Estimates, from a fitted model

Importantly, the ML-estimated melting point of PrRb3GeI10 is 690 kelvins.